Machine-learning estimates, not calculations

{"compound": "gallium(III) nitride", "system": "Cr–F defect pair (Cr_{i}–F_{i})", "method": "ML-hybrid DFT (HSE06)", "remark": "shallow levels aren't counted", "(2+/+) level relative to the valence band maximum [eV]": 0.8}